Q: What does ML-r2SCAN give for CsHoMg$_{6}$O$_{4}$S$_{4}$ (P$\bar{3}$m1) (temperature: 300)?
A: The mean lattice thermal conductivity with one isotope of each element at 300 K by the Boltzmann equation in r2SCAN is 9.5 W/(m K).

Q: What does ML-r²SCAN+U give for BaBi2(P2O7)2 (P-1) (at 300 K)?
A: The isotopically pure lattice thermal conductivity is 1.37 W/(m K).

Q: What does ML-r2SCAN give for Sr$_{3}$Ba$_{17}$S$_{20}$ (P$\bar{4}$)?
A: The mean lattice thermal conductivity with one isotope of each element at 300 K by the Boltzmann equation in r2SCAN is 3.4 W/(m K).

Q: What does ML-r²SCAN+rVV10 give for Y2O(PO4) (P-1)?
A: The mean lattice thermal conductivity with one isotope of each element at 300 K by the Boltzmann equation in r2SCAN is 3.9 W/(m K).

Task: estimate the ML-r2SCAN result for low-temperature Li$_{3}$AsO$_{4}$.
Answer: mean lattice thermal conductivity with one isotope of each element at 300 K by the Boltzmann equation in r2SCAN 16.7 W/(m K)

Task: estimate the ML-r²SCAN+rVV10 result for TlScSeS (R3m) (temperature: 300 K).
Answer: isotopically pure lattice thermal conductivity 1.78 W/(m K)

Q: What does ML-r2SCAN give for Ca$_{2}$BN$_{2}$H (Ima2) (temperature: 300 K)?
A: The isotopically pure lattice thermal conductivity is 5.9 W/(m K).

Task: estimate the ML-r²SCAN+rVV10 result for Ca$_{3}$PBr$_{3}$ (I4$_{1}$32) (temperature: 300 K).
Answer: isotopically pure lattice thermal conductivity 1.80 W/(m K)